At the ML-r²SCAN+rVV10 level, Cu3MnTe4 [P-43m] shows a ħω_p of 2.63 eV.
At the ML-r2SCAN meta-GGA level, Mg2Pt9Sn [P2/c] shows a ħω_p of 3.91 eV.